Calculated results with some random noise added

{"compound": "monoclinic ZrO2", "space_group": "P21/c", "system": "N_O-Nb_Zr pair", "method": "approximate HSE06", "remark": "N_O–Nb_Zr(+6) may not be converged; N_O–Nb_Zr(+5) may not be converged", "CBM-referenced depth of ε(+6/+5) [eV]": 4.29}